## ordered Na₀.₇₅K₀.₂₅NbO₃ in No. 204
ML-HSE06 results
electronic permittivity: 4.85